Predictions of a model fitted to DFT for materials that may not exist (not calculations)

Formula; Space group; Functional; Remark; Result
Gd7YO12; I212121; ML-r²SCAN; -; bulk modulus 145 GPa
Zn0.625Cd0.375S0.125Se0.875/InAs heterojunction grown on Ge(110); -; ML-HSE06 with spin–orbit coupling; this method failed a lab check; CBO (InAs relative to Zn0.625Cd0.375S0.125Se0.875) -0.43 eV